crystal & symmetry & method & result \\
\hline
TaTiSi & Amm2, orthorhombic & ML-DFT-r2SCAN & formation energy per atom including spin-orbit coupling -0.64 eV/atom \\
AuInSiSe3 & Cmcm & ML-r²SCAN+rVV10 & valence-band density-of-states effective mass 1.05 m_0 \\